Surrogate-model predictions

α-Co2Si(001) on top of monoclinic TaSe3(001)
functional: ML-predicted r2SCAN+rVV10
work of separation: 1.9 J/m^2

Cmcm ZrSi2(001) on Pm-3m LaZn(110)
functional: ML-predicted r2SCAN+rVV10
work of separation: 2.4 J/m^2

I4/mmm Pt2Si(112) on P63/mmc Nb2GaC(0001)
functional: ML-predicted r2SCAN+rVV10
work of separation: 4.6 J/m^2

cubic YbHg(111) on top of bct In(001)
functional: ML-predicted r2SCAN+rVV10
work of separation: 1.7 J/m^2